Rough figures, taken from calculations and perturbed at random.

With the approximate r²SCAN functional, the E_bind for (Ba_Hf-La_Hf)^0 formed from Ba_Hf^0 + La_Hf^0 (energy released on pairing) for the Ba-La pair (Ba_Hf–La_Hf) in monoclinic hafnium oxide (remark: the host may rearrange around Ba_Hf–La_Hf(0); the host may rearrange around Ba_Hf(0)) works out to 0.5 eV.
With approximate r²SCAN, the unrelaxed work of separation for crystalline Ni3Ir on amorphous HfO2 with 2 O/nm² between them (remark: a learned potential made the glass) is about 2.04 J/m^2.
The approximate r²SCAN prediction for the 2D migration barrier in the (0 0 1) plane of interstitial Si diffusion in hexagonal boron nitride (charge state 0, unpaired electrons: 2) is 0.41 eV.
For Br (interstitial) at the boundary between the Si0.75Ge0.25 layer and the underlying Si(001) (0.84×10¹⁴ atoms/cm²) (remark: the alloy is an ordered stand-in), we find the approximate r²SCAN impurity energy at the interface relative to the Si interior to be about 0.0 eV.
For the S-Ni pair (S_Si–Ni_i) in Si (silicon) (remark: S_Si–Ni_i(-1) has rearranged away from the named sites; S_Si–Ni_i(-2) has rearranged away from the named sites; at or just beyond a band edge in HSE06), the approximate HSE (−/2−) level's depth below the conduction band minimum is 0.17 eV.
In this work, the segregation energy E_seg from the Si0.75Ge0.25 interior for O (interstitial) at the boundary between the Si0.75Ge0.25 layer and the underlying Si(001) (0.84×10¹⁴ atoms/cm²) (remark: the alloy is an ordered stand-in; a nearly equal site gives another shift) at the approximate r²SCAN level is about 0.1 eV.
Within the approximate HSE approximation, the E_bind for (In_Hf-Mg_Hf)^+ formed from In_Hf^0 + Mg_Hf^+ (energy released on pairing) for the In-Mg pair (In_Hf–Mg_Hf) in baddeleyite-type hafnium oxide (remark: the host may rearrange around In_Hf–Mg_Hf(+1); the host may rearrange around Mg_Hf(+1)) takes the value 1.06 eV.
The predicted E_bind for neutral defects (energy released on pairing) for the Mg-Ta pair (Mg_Hf–Ta_Hf) in monoclinic hafnium oxide (P21/c), using approximate HSE, is 3.1 eV.
Next is diffusion of the Cl_O-V_O complex in wurtzite beryllium oxide (charge state +1) (remark: At the highest saddle the closed shell isn't the lowest electronic state), where approximate HSE puts the 2D migration barrier in the (0 0 1) plane at 5.6 eV.
Next is a WS2(0001) [P63/mmc]/BaTiSi3O9(0001) [P-6c2] heterostructure, where approximate r2SCAN+rVV10 with HSE06 band edges puts the valence band offset ΔEv (positive if lower in the substrate) at about 1.27 eV.
Approximate r²SCAN | substitutional B on Ge or Si sites at the Ge/Si(001) interface (0.84×10¹⁴ atoms/cm²) | impurity energy at the interface relative to the Si interior | -0.4 eV
As for Mo0.5W0.5S2 on ZrSe2, the conduction band offset ΔEc (positive if lower in the bottom layer) with approximate r2SCAN+rVV10 with HSE06 band edges comes out at about 0.7 eV.
Note on an Ag3In contact to diamond(111) (remark: this method failed its lab check): n-SBH with approximate r2SCAN with HSE06 band edges is about 3.89 eV.
In the case of the Al-Be pair (Al_Ga–Be_Ga) in beta-gallium oxide (C2/m), the (+/0) level relative to the valence band maximum from approximate PBE0 is 1.15 eV.
The work of separation that approximate r2SCAN+rVV10 assigns to a film of LaRu2(110) [Fd-3m] on Co2FeAl(110) [Fm-3m] is 4.14 J/m^2.
Approximate r²SCAN | the F-P pair (F_S–P_S) in molybdenite (molybdenum disulfide) (P63/mmc) (remark: F_S–P_S(-2) has its parts in two layers; at or just beyond a band edge in HSE06) | (−/2−) level relative to the valence band maximum | 1.5 eV
[approximate HSE] The (−/3−) level relative to the valence band maximum for the Sn-H pair (Sn_Hf–H_i) in monoclinic hafnium oxide is 4.70 eV.
